Estimates from a network trained on simulations for real and hypothetical materials (not calculations).

interface of PbZrO3 with Ba0.5Sr0.5HfO3 grown on BaSnO3(001) by an ML model of a dielectric-dependent hybrid + SOC (remark: this method failed a lab check) -> VBM of PbZrO3 relative to Ba0.5Sr0.5HfO3 1.18 eV
Ba2Rh2Ga (No. 46) by ML-optB86b-vdW -> heat of formation -0.39 eV/atom
Cu3La on top of ZrO2 by ML-r2SCAN meta-GGA (remark: a learned potential made the glass; this method failed a lab check) -> eWF 3.60 eV
NaTi5VRu2O17 (Pmm2), (010) surface, from the bulk band edges by ML-HSE06 hybrid DFT -> VBM depth below vacuum 6.76 eV
KNaThF6 (No. 147) by ML-HSE06 hybrid DFT -> predicted E_gap 9.29 eV
RbSi2AgF10 (No. 47) by ML-r2SCAN meta-GGA (remark: without LO-TO splitting) -> top zone-centre optical mode 856 1/cm
Mg2TiBeFe2Co3Ir3 (No. 215) by ML-r2SCAN meta-GGA -> orientation-averaged linear expansion coefficient α(300 K) 10.0 ×10⁻⁶ K⁻¹
SrTlInClO6 (R3) by ML-r2SCAN meta-GGA -> effective mass of holes 5.5 m0